Estimated by a model fitted to DFT

Q: What does surrogate r2SCAN+rVV10 give for a film of Mn₂Au(001) on BaCl₂(001) (remark: this method failed a lab check: work of separation)?
A: The ideal work of separation is 0.52 J/m².

Q: What does surrogate r2SCAN+rVV10 give for a film of AlB₂(10-12) on NdZn(110)?
A: The ideal work of separation is 2.67 J/m².